Machine-learning estimates, not calculations

Calculations on Ti on Zn's site next to interstitial Na in zinc-blende ZnS with ML-HSE06 (remark: shallow levels aren't counted) yield a transition level below conduction band (+3/+2) of 2.53 eV.

With ML-HSE06, we obtain for Li on Y's site next to interstitial H in C-type Y2O3 (remark: shallow levels aren't counted) a +1/0 charge-state transition energy above the VBM of 0.97 eV.